Estimates for ideal, clean interfaces

* RbDyO2(0001) on a hexagonal MoTe2(0001) substrate: estimated r2SCAN+rVV10 work of separation 0.3 J/m²
* TbMg(111) on an Y2C(0001) substrate: estimated r2SCAN+rVV10 work of separation 1.7 J/m²
* Fm-3m LaS(100) on P63/mmc PdTe(10-11): estimated r2SCAN+rVV10 work of separation 1.6 J/m²
* hexagonal NbN(10-10) on a ZrCoBi(110) substrate: estimated r2SCAN+rVV10 (remark: this method failed a lab check: work of separation) work of separation 2.3 J/m²